formula; symmetry; system; functional; mean of the two principal surface stresses (tension positive) [N/m]
Mg₂ScPt₃; #194; (10-12) face; ML-r²SCAN; 1.2